Approximate values from a learned model for possibly hypothetical materials (not first-principles results):

When Li2NdCuOSeS [Pmmn] is calculated with ML-HSE06 (remark: 4f levels left out), the predicted VBM–CBM gap is 2.91 eV.
We ran ML-r²SCAN on non-crystalline P20Se80 (remark: a learned potential made the glass) and found that its ε(0) is 9.7.
When H at an interstitial site (H_i) in Ge5Si11 [Cm] (growth conditions giving the lowest defect formation energy) is calculated with ML-r²SCAN with HSE06 band edges (remark: further charges may be stable), the E_form (EF at midgap) is 2.15 eV.
When the amorphous La0.8Ba0.2O1.02N0.25/4H-SiC interface is calculated with ML-r²SCAN with hybrid band edges (remark: a learned potential made the glass; this method failed a lab check), the conduction band offset (La0.8Ba0.2O1.02N0.25 relative to 4H-SiC) is -0.42 eV.